Estimates, from a fitted model

For each compound: ML-estimated volume per atom [Å³]; ML-estimated Debye temperature [K]; ML-estimated highest Γ-point phonon frequency [cm-1]
ScTa2CuS7Cl: 21, 261, 440
NdH3IrC5SO8: 13.7, 277, 2600
GdMn2Al2: 18.2, 361, 340
SiBH6N3F4 (space group R3m): 9.2, 388, 3300
Ba4SbGaSe2O12: 15.9, 308, 830
AlRe2Ge: 14.3, 343, 380
CoTe6Cl6: 30, 155, 300
As2GeO9Sr2: 13.7, 412, 950
BaMgAuF7: 14.7, 246, 640
Ga3Sr8F24: 14.4, 357, 530
Br6HgRb4: 37, 112, 160
Ba6Sc2Ti4O17: 13.7, 484, 740
Te7INF4: 26, 147, 640
Zr2Y4Ge5: 22, 349, 250
BC9I2N2Cl5F2: 19.2, 164, 2100
Ba3As2FeO9: 15.1, 322, 860
Sr2GdWO6: 14.2, 391, 780
Au0.04Zn0.96Ni: 12.2, 378, 250
CdBiAsO5: 14.4, 291, 850
AlH2: 11.4, 441, 1900
Nd3B10Ge4Os29: 13.4, 339, 580
BaH10N2Cl4O: 13.3, 261, 2800
Ta5Ge3: 16.5, 346, 290
Si18H10Cl2O2Cr2: 15.7, 391, 1700
GaPt2Rh: 14.4, 288, 200
MgCuS3: 18.0, 366, 440
AgAsH3NO3 (space group P63, #173): 11.4, 251, 2400
Cs2AgZnS5Ge5N5 (space group Pmn21, #31): 21, 277, 860
La3Zn2GaO8: 13.7, 411, 680
CsHgH3: 21, 127, 1400
Ba5Cr2Cl2O9 (space group Pnma, #62): 19.4, 255, 850
CrV2S4: 15.8, 414, 400